## Fe15Ga8Ge22 (C2)
ML-r2SCAN results
ΔH_f: 0.1 eV per atom